ML-r2SCAN+rVV10 gives Au (111) deposited on thortveitite-type Y2Si2O7 (110) (remark: this method failed a lab check) a work of separation of 0.71 J m-2.

ML-r2SCAN+rVV10 gives Mg (0001) deposited on molybdite-type MoO3 (100) (remark: this method failed a lab check) a work of separation of 3.02 J m-2.

ML-r2SCAN+rVV10 gives CuPd(110) on Al2SiO5(001) (andalusite structure) (remark: this method failed a lab check) a work of separation of 0.99 J m-2.

ML-r2SCAN+rVV10 predicts that RuAl(110) on VSi2(11−21) (C40 structure) (remark: this method failed a lab check) has a work of separation of 4.10 J m-2.

ML-r2SCAN+rVV10 predicts that Os (0001) deposited on TiO2 (101) (anatase type) (remark: this method failed a lab check) has a work of separation of 1.16 J m-2.

ML-r2SCAN+rVV10 gives Ru (0001) deposited on ruthenium diboride-type OsB2 (210) (remark: this method failed a lab check) a work of separation of 4.19 J m-2.

ML-r2SCAN+rVV10 gives Nb (110) deposited on ζ-Fe2N-type Mo2C (111) (remark: this method failed a lab check) a work of separation of 4.32 J m-2.

ML-r2SCAN+rVV10 predicts that Pd (111) deposited on zircon-type YVO4 (100) (remark: this method failed a lab check) has a work of separation of 0.87 J m-2.

ML-r2SCAN+rVV10 predicts that CuZn (110) deposited on antifluorite-type Li2O (110) (remark: this method failed a lab check) has a work of separation of 1.03 J m-2.

ML-r2SCAN+rVV10 gives Ni (001) deposited on tungsten carbide-type MoC (10−11) (remark: this method failed a lab check) a work of separation of 4.34 J m-2.

ML-r2SCAN+rVV10 gives Sc (0001) deposited on MoSi-terminated A15-type Mo3Si (001) (remark: this method failed a lab check) a work of separation of 3.82 J m-2.

ML-r2SCAN+rVV10 gives Na (110) deposited on B-type pentoxide-type Ta2O5 (100) (remark: this method failed a lab check) a work of separation of 0.94 J m-2.

ML-r2SCAN+rVV10 gives Sr (001) deposited on berlinite-type AlPO4 (10−12) (remark: this method failed a lab check) a work of separation of 1.06 J m-2.

ML-r2SCAN+rVV10 predicts that Cu(111) on BiOCl(001) (matlockite structure) (remark: this method failed a lab check) has a work of separation of 0.42 J m-2.

ML-r2SCAN+rVV10 predicts that Au(111) on SrO(001) (rock salt structure) (remark: this method failed a lab check) has a work of separation of 0.84 J m-2.

ML-r2SCAN+rVV10 gives Ta(110) on NbC(001) (rock salt structure) (remark: this method failed a lab check) a work of separation of 3.88 J m-2.

ML-r2SCAN+rVV10 gives Au (111) deposited on scheelite-type BaWO4 (101) (remark: this method failed a lab check) a work of separation of 0.45 J m-2.

ML-r2SCAN+rVV10 gives CoAl (110) deposited on antifluorite-type Na2O (111) (remark: this method failed a lab check) a work of separation of 0.55 J m-2.

ML-r2SCAN+rVV10 predicts that Li (110) deposited on SiO2 (001) (α-cristobalite type) (remark: this method failed a lab check) has a work of separation of 2.38 J m-2.

ML-r2SCAN+rVV10 predicts that Pb (001) deposited on andalusite-type Al2SiO5 (101) (remark: this method failed a lab check) has a work of separation of 0.34 J m-2.

ML-r2SCAN+rVV10 predicts that Zn (0001) deposited on MnP-type PtSi (210) (remark: this method failed a lab check) has a work of separation of 1.69 J m-2.

ML-r2SCAN+rVV10 gives Sb (0001) deposited on thortveitite-type Sc2Si2O7 (111) (remark: this method failed a lab check) a work of separation of 0.29 J m-2.

ML-r2SCAN+rVV10 predicts that Cr (110) deposited on molybdenum disilicide-type WSi2 (001) (remark: this method failed a lab check) has a work of separation of 4.22 J m-2.

ML-r2SCAN+rVV10 gives Cr (110) deposited on α-MoB-type MoB (110) (remark: this method failed a lab check) a work of separation of 4.25 J m-2.

ML-r2SCAN+rVV10 gives Cd (0001) deposited on rhombohedral perovskite-type LaAlO3 (10−10) (remark: this method failed a lab check) a work of separation of 0.58 J m-2.

ML-r2SCAN+rVV10 predicts that Al3Sc(111) on MoB2(10−14) (rhombohedral MoB2 structure) (remark: this method failed a lab check) has a work of separation of 3.00 J m-2.

ML-r2SCAN+rVV10 predicts that Ag (111) deposited on orthorhombic perovskite-type CaZrO3 (001) (remark: this method failed a lab check) has a work of separation of 0.80 J m-2.

ML-r2SCAN+rVV10 gives Al(111) on LiF(110) (rock salt structure) (remark: this method failed a lab check) a work of separation of 0.42 J m-2.

ML-r2SCAN+rVV10 predicts that Zn (0001) deposited on SnO2-terminated cubic perovskite-type BaSnO3 (001) (remark: this method failed a lab check) has a work of separation of 1.07 J m-2.

ML-r2SCAN+rVV10 gives CoAl (110) deposited on ruthenium diboride-type RuB2 (110) (remark: this method failed a lab check) a work of separation of 4.02 J m-2.

ML-r2SCAN+rVV10 gives CoAl (110) deposited on C (0001) (graphite type) (remark: this method failed a lab check) a work of separation of 0.39 J m-2.

ML-r2SCAN+rVV10 predicts that CuZn (110) deposited on calcite-type CaCO3 (10−14) (remark: this method failed a lab check) has a work of separation of 0.52 J m-2.